Estimated by a model fitted to DFT

A Cu_i interstitial paired with interstitial N in monoclinic HfO2 in P21/c was studied in ML-estimated HSE06, where its fixed-charge binding energy for Cu_i(+1) + N_i(-1) → Cu_i–N_i(0) equals 0.86 eV.
A complex of the N_O substitutional defect and Se occupying one O site at nearest-neighbour separation in α-quartz SiO2 was studied in ML-HSE06, where its defect-pair binding energy for N_O(0) + Se_O(+1) → N_O–Se_O(+1) equals 1.76 eV.
Fe on Zr's site next to interstitial C in m-ZrO2 was studied in ML-estimated HSE06, where its binding energy (positive if they attract) (Fe_Zr(-1) + C_i(0) → Fe_Zr–C_i(-1)) equals 1.38 eV.
Within ML-HSE06, the first-neighbour pair formed by the P-on-Si substitution and the Fe_i defect in 4H-SiC is found to have an energy gain upon P_Si(+1) + Fe_i(0) → P_Si–Fe_i(+1) of 0.09 eV.